Surrogate-model predictions

Calculations on MgPd (111) (Pm-3m) covered by TaP (101) (I41md) with estimated r²SCAN+rVV10 yield a W_sep of 2.8 J m⁻².